# Predictions of a model fitted to DFT

NiS(02-21) on a ZnWO4(010) substrate was studied in ML-r²SCAN+rVV10 with HSE06 band edges (remark: this method failed a lab check), where its electron barrier equals 1.29 eV.
CdFe4Pt7 (120) (P-1) was studied in ML-RPBE, where its surface energy equals 1.25 J/m².
Within ML-r²SCAN+rVV10 with HSE06 band edges, an oxygen dopant on an arsenic site in RbGe3As3 (Pnma) (in the growth that favours it most) (remark: further charges may be stable) is found to have a formation energy with Fermi level in mid gap of 1.83 eV.
Within ML-HSE06 + spin-orbit coupling, the junction between Cd0.6875Zn0.3125Se and Ga0.75In0.25Sb (substrate: InP0.4375Sb0.5625(001)) (remark: this method failed a lab check) is found to have an electron barrier from the first layer into the second of 0.31 eV.